Surrogate-model predictions

Crystal, Functional, Remark, Work of separation [J/m²]
LiPd (10-11) (P-6m2) on a Cu6Sn5 (001) (C2/c) substrate, ML-r2SCAN+rVV10, -, 2.2
TaN (10-10) (P-62m) on an Al5C3N (0001) (P6_3/mmc) substrate, ML-r2SCAN+rVV10, this method failed a lab check: work of separation, 2.8
Bi (0001) deposited on Si2N2O (110) (sinoite type), ML-r2SCAN+rVV10, this method failed its lab check, 0.5
Rh2P (111) (Fm-3m) on a RbSmSe2 (10-14) (R-3m) substrate, ML-r2SCAN+rVV10, this method failed a lab check: work of separation, 1
Ir(001) on LiTaO3(11−20) (lithium niobate structure), ML-r2SCAN+rVV10, this method failed a lab check: a work of adhesion's change between two substrates, 1.7
W2C (111) (Pbcn) on a CuInO2 (01-12) (R-3m) substrate, ML-r2SCAN+rVV10, this method failed a lab check: work of separation, 2.4
Ge (111) (Fd-3m) on a LiCl (100) (Fm-3m) substrate, ML-r2SCAN+rVV10, -, 0.3
AlPO4 (10-10) (P3_121) on an AlInN2 (010) (Pmc2_1) [wurtzite (10-10)] substrate, ML-r2SCAN+rVV10, -, 1.2
Im-3m W(100) on P-3m1 CaMg2Sb2(0001), ML-r2SCAN+rVV10, this method failed a lab check: work of separation, 2.4
Co2MnSi (110) (Fm-3m) on a ScB2 (10-11) (P6/mmm) substrate, ML-r2SCAN+rVV10, -, 3.4
P63/mcm Hf5Ge3(10-10) on Fm-3m K2SiF6(110), ML-r2SCAN+rVV10, this method failed a lab check: work of separation, 0.9
C (111) (Fd-3m) on a BaZrO3 (100) (Pm-3m) substrate, ML-r2SCAN+rVV10, -, 1.3
Zr3Te (101) (I-4) on a Cu2ZnGeSe4 (101) (I-42m) substrate, ML-r2SCAN+rVV10, this method failed a lab check: work of separation, 2.4
I4/mmm In(110) on Fd-3m C(110), ML-r2SCAN+rVV10, this method failed a lab check: work of separation, 2.2
P63/m Ti3Se4(10-10) on P63/mmc NiAs(10-10), ML-r2SCAN+rVV10, -, 1.5
NiSi2 (110) (Fm-3m) on an YNbO4 (010) (C2/c) substrate, ML-r2SCAN+rVV10, this method failed a lab check: work of separation, 0.4
MgS (100) (Fm-3m) on a GeF2 (100) (P2_12_12_1) substrate, ML-r2SCAN+rVV10, -, 0.5
BeTe (110) (F-43m) on a HgCdO2 (100) (C2/m) substrate, ML-r2SCAN+rVV10, -, 0.9
NbBO4 (110) (I4_1/amd) on a PbSe (110) (Fm-3m) substrate, ML-r2SCAN+rVV10, -, 0.4
NbSi2 (10-10) (P6_222) on a Nb2O5 (001) (C2/c) substrate, ML-r2SCAN+rVV10, this method failed a lab check: work of separation, 1.8
LuIr2 (110) (Fd-3m) on an AgCl (110) (Fm-3m) substrate, ML-r2SCAN+rVV10, this method failed a lab check: work of separation, 2.2
Ir2Si (100) (Pnma) on a Cr5B3 (112) (I4/mcm) substrate, ML-r2SCAN+rVV10, -, 5.1
KAuO2 (010) (Pmmm) on a CdSnAs2 (100) (I-42d) substrate, ML-r2SCAN+rVV10, -, 0.2
TiAl(101) on TiAl-ended Ti3AlC(001) (antiperovskite structure), ML-r2SCAN+rVV10, "this method has passed no lab check, and failed one on pairs that react", 3.1
ZrTe3 (10-1) (P2_1/m) on a MnPd (101) (P4/mmm) substrate, ML-r2SCAN+rVV10, -, 1.8
Im-3m Na(110) on P63/mmc WSe2(0001), ML-r2SCAN+rVV10, this method failed a lab check: work of separation, 0.6
PdCoO2 (0001) (R-3m) on a BaBr2 (001) (Pnma) substrate, ML-r2SCAN+rVV10, this method failed a lab check: work of separation, 1.2
WC (10-10) (P-6m2) on a Nb3Te (110) (Pm-3n) substrate, ML-r2SCAN+rVV10, -, 5.1
YbIn (110) (Pm-3m) on a Li2Te (110) (Fm-3m) substrate, ML-r2SCAN+rVV10, this method failed a lab check: work of separation, 0.8
TaTe2 (20-1) (C2/m) on a WS2 (0001) (P6_3/mmc) substrate, ML-r2SCAN+rVV10, this method failed a lab check: work of separation, 0.3
MoO2 (001) (P4_2/mnm) on a LaNi2 (100) (Fd-3m) substrate, ML-r2SCAN+rVV10, -, 2.7
Cu3Al (001) (Pmmn) on a Ga2Se3 (010) (Cc) substrate, ML-r2SCAN+rVV10, this method failed a lab check: work of separation, 1.1